Machine-learning estimates, not calculations

[estimated r2SCAN] Ga2O3, interstitial B atoms, q = +1, β-phase: migration enthalpy = 1.22 eV
[ML-HSE06] zinc-blende SiGe (F-43m), substitutional F on the Si site paired with the N_i defect at nearest-neighbour distance, an ordered alloy (remark: shallow levels aren't counted): location of ε(+2/+1) above the valence band edge = 0.23 eV
[ML-estimated r2SCAN] SnO (P4/nmm), Ge_int in the +2 charge state, tetragonal: hopping barrier for long-range diffusion = 0.86 eV
[ML-estimated HSE06] h-BN (P63/mmc), gallium at a boron site next to an iron interstitial: binding energy of the 0 complex = 1.27 eV
[ML-estimated HSE06] germanium, complex of a single N atom replacing Ge and C at an interstitial site at nearest-neighbour separation: pair binding energy for a Fermi level at mid-gap = 2.71 eV
[ML-predicted HSE06] rutile SnO2 (P42/mnm), Sb_Sn substitutional defect as a nearest neighbour of Ge substituting for Sn: binding energy (positive if they attract) (Ge_Sn(+1) + Sb_Sn(+1) → Ge_Sn–Sb_Sn(+2)) = -0.29 eV
[estimated r2SCAN] Si2N2O (Cmc21), mobile interstitial Mn carrying total charge +1, orthorhombic: activation energy for migration = 0.35 eV
[estimated HSE06] crystalline InGaZnO4, with Ga and Zn ordered in rows, Zn in place of one Ga atom paired with a Be_i interstitial: binding energy evaluated at the valence band's top = 0.51 eV
[ML-estimated r2SCAN] HfO2 (P21/c), migration of interstitial As, monoclinic, charge +5: energy barrier for diffusion (excluding formation) = 2.86 eV
[ML-estimated DFT-HSE06] Si-I, O in an interstitial position adjacent to vanadium in an interstitial position (remark: shallow levels aren't counted): double donor level (1+/2+) above Ev = 0.22 eV
[ML-estimated HSE06] zinc-blende InP, Ga on P's site next to Sn on In's site (remark: shallow levels aren't counted): ε(+1/0) above the valence band maximum = 0.47 eV
[surrogate r2SCAN] anatase TiO2, vacancy-mediated Zn_Ti (V_Ti partner), q = -6: activation energy for migration = 2.06 eV
[ML-predicted HSE06] α-quartz SiO2, nearest-neighbour pair of one B atom in place of a host Si atom and Y substituting for Si (remark: shallow levels aren't counted): transition level above valence band (+1/0) = 1.06 eV
[ML-predicted HSE06] θ-Al2O3, single W atom replacing Al in the first coordination shell of S on the O sublattice: binding energy in the neutral charge state = 0.6 eV
[ML-estimated r2SCAN] ZrO2 (P21/c), Ti_i [+1], monoclinic: migration barrier = 2.77 eV
[ML-predicted HSE06] wurtzite GaN (P63mc), complex of C substituting for Ga and the Nb_Ga substitutional defect at nearest-neighbour separation: complex binding energy for total charge +3 = -0.08 eV